Surrogate-model predictions

compound & symmetry & system & functional & remark & result \\
\hline
baddeleyite-type HfO₂ & - & complex of a titanium-for-hafnium substitution and a tungsten-for-hafnium substitution & surrogate HSE06 & shallow levels aren't counted & triple acceptor level (−2/−3) above Ev 5.55 eV \\
4H-SiC & P63mc & Be on Si's site next to Ge on C's site & ML-estimated HSE06 & - & pair binding energy ((Be_Si-Ge_C)•• from Be_Si× + Ge_C• + h⁺, energy released on pairing) 2.58 eV \\